Properties predicted by machine learning for real and hypothetical materials (not simulated directly)

Crystal; Space group; Method; low-frequency dielectric constant
AlF3 (aluminium fluoride); R-3c; ML-r²SCAN; 4.75
Sr2ZnWO6; P21/c; ML-r²SCAN+U and HSE06; 25.5
AlYSe3; P21/c; ML-r²SCAN and r²SCAN+rVV10; 14.3
LaY(BO3)2; Pmn21; ML-r²SCAN; 13.8
Mo3Sr2BaS8O4; P2/c; ML-r²SCAN+U, with HSE06's ε∞; 10.2
SnCs2As2; Ibam; ML-r²SCAN and r²SCAN+rVV10; 10.4
CuNa2SiO4; P21/c; ML-r²SCAN; 6.8
Li3PS4 (lithium orthothiophosphate); Pmn21; ML-r²SCAN; 6.18
PbTaO4; I41md; ML-r²SCAN+U, with HSE06's ε∞; 46.1
ordered CaAgMo1.5W0.5O8; C2; ML-r²SCAN+U, with HSE06's ε∞; 13.5
H5TaO5; C2/c; ML-r²SCAN; 8.4
CuAl5Se8; C2; ML-r²SCAN and r²SCAN+rVV10; 8.3